Output of a DFT surrogate for real and hypothetical materials:

Within ML-r2SCAN+rVV10, Ru(0001) on top of Ti5Si3(10−10) (remark: this method failed a lab check) is found to have a work of separation (WoS) of 5.01 J m⁻².
monoclinic AlNbMoO7 (P2/c) was studied in ML-r2SCAN+rVV10 and HSE06, where its static dielectric constant equals 21.7.
Within ML-r2SCAN with HSE06 band edges, Li on Zn's site in ZnP2S6 (C2/c) (in the growth that favours it most) (remark: further charges may be stable) is found to have a defect formation energy with EF halfway between the VBM and CBM of -0.08 eV.
Within ML-r2SCAN+D3, a-Si24As28Te16S32 (at.%) (remark: a learned potential made the glass) is found to have an energy of formation per atom of -0.23 eV atom⁻¹.
trigonal Sr2SeF2 (P-3m1) was studied in ML-DFT-r2SCAN, where its r2SCAN electronic dielectric constant equals 3.38.
The (201) surface of monoclinic Ba2AlTe4 (P21/m) was studied in ML-DFT-r2SCAN, where its electron work function equals 4.02 eV.
Cmcm CsCuO(100) on Fd-3m Gd2Ti2O7(100) was studied in ML-r2SCAN+rVV10 with HSE06 band edges (remark: 4f levels left out), where its valence band offset (CsCuO relative to Gd2Ti2O7) equals 2.41 eV.
Within ML-DFT-r2SCAN, rhombohedral YGa3(BO3)4 (R32) is found to have a r2SCAN electronic dielectric constant of 3.33.
In0.1875Al0.8125As/In0.0625Al0.9375As0.75Sb0.25 on In0.5Al0.5P(001) was studied in ML-HSE06+SOC (remark: this method failed a lab check), where its conduction band offset (In0.0625Al0.9375As0.75Sb0.25 relative to In0.1875Al0.8125As) equals -0.09 eV.
rhombohedral PbBi2O4 (R-3m) (T/K = 300) was studied in ML-r2SCAN+rVV10, where its isotopically pure lattice thermal conductivity equals 2.27 W/mK.
monoclinic Ag2CdMnTeS3 (Cm) was studied in ML-GW (G0W0 from HSE06), where its estimated Eg equals 0.45 eV.
triclinic ordered Ba0.5Ca0.5Si0.75Ge0.25Ni (P1) was studied in ML-DFT-r2SCAN, where its heat of formation equals -0.58 eV atom⁻¹.
Silver diffusing interstitially in tetragonal RbAgS (P4/nmm) (ion charge: 1, path: the easiest) was studied in ML-HSE06 on a learned potential's paths, where its migration barrier Em equals 0.05 eV.
Within ML-HSE06+SOC, the InAs–Al0.75Ga0.25As0.6875Sb0.3125 heterointerface on a (110) InP substrate (remark: this method failed a lab check) is found to have a valence band offset (InAs relative to Al0.75Ga0.25As0.6875Sb0.3125) of 0.19 eV.
the Mg(0001)/Ta4N5(001) interface was studied in ML-r2SCAN+rVV10 (remark: this method failed a lab check), where its work of interfacial separation equals 1.40 J m⁻².
Within ML-DFT-r2SCAN, monoclinic YCaPt2 (P2/m) is found to have a plasma frequency ωp of 4.58 eV.